Surrogate-model predictions

crystal; method; remark; work of separation [J/m²]
Cu (110)/rhombohedral CuAlO₂ (011̄2); ML-r2SCAN+rVV10; this method failed a lab check: work of separation; 1.28
Cu (111)/PdAs₂ (100); ML-r2SCAN+rVV10; -; 2.24
I-4 Ti3Ge(110) on P63/mmc V2AlC(0001); ML-r2SCAN+rVV10; -; 4.3
Pm-3n Nb3Pt(111) on Im-3m K(111); ML-r2SCAN+rVV10; -; 1.2
Ba₂PCl (011̄2)/Li₂Te (111); ML-r2SCAN+rVV10; -; 0.73
C2/m CuAl(11-2) on P-62m NaO(10-10); ML-r2SCAN+rVV10; this method failed a lab check: work of separation; 1.6
TaP (103)/Dy (101̄0); ML-r2SCAN+rVV10; -; 3.09
LuMg (111)/RbCl (110); ML-r2SCAN+rVV10; this method failed a lab check: work of separation; 0.59
Cu (110)/TaN (101̄0) (P6̄2m); ML-r2SCAN+rVV10; -; 3.3
ZnSnF₆ (112̄0)/ZnV₂O₆ (101̄); ML-r2SCAN+rVV10; -; 0.63
Y₂C (0001)/NdCd (111); ML-r2SCAN+rVV10; -; 1.82
BaSnO₃ (110)/LaOF (100); ML-r2SCAN+rVV10; -; 1.78
PrMg₂ (100)/MoSi₂ (001); ML-r2SCAN+rVV10; -; 3.15
Fd-3m Bi2Ir2O7(111) on P21/m Pt6Si5(001); ML-r2SCAN+rVV10; -; 2.54
CaF₂ (110)/CaSO₄ (100); ML-r2SCAN+rVV10; -; 0.47
P63/mmc Ti3Al(10-10) on Pnma GaO2H(100); ML-r2SCAN+rVV10; this method failed a lab check: work of separation; 3.01